Machine-learning estimates, not calculations

compound & functional & remark & result \\
\hline
monoclinic Pt$_3$Si(10$\bar{1}$) on top of antifluorite K$_2$Te(110) & ML-r2SCAN+rVV10 & this method failed a lab check: work of separation & interface separation energy 1.03 J/m² \\
cubic MgSe$_2$(110) on top of half-Heusler YNiSb(110) & ML-r2SCAN+rVV10 & - & interface separation energy 1.89 J/m² \\
cubic Ti$_2$C(100) on top of cubic SrS(100) & ML-r2SCAN+rVV10 & this method failed a lab check: work of separation & interface separation energy 0.96 J/m² \\
Heusler Co$_2$MnGe(110) on top of tetragonal InGaP$_2$(112) [zincblende (110)] & ML-r2SCAN+rVV10 & this method failed a lab check: work of separation & interface separation energy 2.32 J/m² \\
I4/mcm Ta2Si(211) on Fm-3m NaI(110) & ML-r2SCAN+rVV10 & this method failed a lab check: work of separation & interface separation energy 0.66 J/m² \\
cubic TaC(100) on top of rutile RuO$_2$(100) & ML-r2SCAN+rVV10 & - & interface separation energy 2.06 J/m² \\
TiAl(101) bonded to Ga-terminated Ti$_2$GaC(0001) (211 MAX structure) & ML-r2SCAN+rVV10 & this method has passed no lab check, and failed one on pairs that react & work of interfacial separation per unit area 3.27 J/m² \\
tetragonal CuMnAs(100) on top of orthorhombic Li$_2$PdO$_2$(001) & ML-r2SCAN+rVV10 & this method failed a lab check: work of separation & interface separation energy 1.14 J/m² \\
tetragonal NbAs(001) on top of tetragonal TaMoN(001) & ML-r2SCAN+rVV10 & - & interface separation energy 3.01 J/m² \\
orthorhombic CaAg(010) on top of γ-Li$_3$PO$_4$(100) & ML-r2SCAN+rVV10 & this method failed a lab check: work of separation & interface separation energy 0.91 J/m² \\
Pd(001) bonded to N-terminated Ti$_3$AlN(111) (antiperovskite structure) & ML-r2SCAN+rVV10 & this method has passed no lab check, and failed one on pairs that react & work of interfacial separation per unit area 3.96 J/m² \\
tetragonal MnPd(110) on top of orthorhombic PdGe(111) & ML-r2SCAN+rVV10 & - & interface separation energy 2.7 J/m² \\
Fm-3m Ni(100) on Pbcn V2C(110) & ML-r2SCAN+rVV10 & - & interface separation energy 5 J/m² \\
tetragonal Mn$_2$Au(001) on top of cubic CsPbF$_3$(100) & ML-r2SCAN+rVV10 & this method failed a lab check: work of separation & interface separation energy 1.08 J/m² \\
orthorhombic antiperovskite Sr$_3$SiO(100) on top of cubic ZrO$_2$(110) & ML-r2SCAN+rVV10 & - & interface separation energy 1.04 J/m² \\
fcc Co(110) on top of fcc Au(111) & ML-r2SCAN+rVV10 & - & interface separation energy 3.2 J/m² \\
layered antiperovskite Na$_4$OI$_2$(001) on top of cubic KBr(100) & ML-r2SCAN+rVV10 & - & interface separation energy 0.33 J/m² \\
orthorhombic W$_2$C(101) on top of cubic SrF$_2$(110) & ML-r2SCAN+rVV10 & this method failed a lab check: work of separation & interface separation energy 1.25 J/m² \\
fcc Ag(111) on top of pyrochlore Bi$_2$Ir$_2$O$_7$(111) & ML-r2SCAN+rVV10 & - & interface separation energy 1.29 J/m² \\
monoclinic MoO$_2$(010) on top of monoclinic Ta$_2$O$_5$(100) & ML-r2SCAN+rVV10 & this method failed a lab check: work of separation & interface separation energy 1.24 J/m² \\
fcc Pb(100) on top of rhombohedral KYS$_2$(10$\bar{1}$4) & ML-r2SCAN+rVV10 & this method failed a lab check: work of separation & interface separation energy 0.43 J/m² \\
cubic AuZn(110) on top of orthorhombic Sb$_2$S$_3$(100) & ML-r2SCAN+rVV10 & this method failed a lab check: work of separation & interface separation energy 0.61 J/m² \\
hexagonal Cr$_2$AlC(0001) on top of cubic Nb$_3$Al$_2$C(100) & ML-r2SCAN+rVV10 & - & interface separation energy 4.66 J/m² \\
tetragonal InBi(001) on top of rhombohedral Ga$_2$O$_3$(10$\bar{1}$1) & ML-r2SCAN+rVV10 & this method failed a lab check: work of separation & interface separation energy 0.61 J/m² \\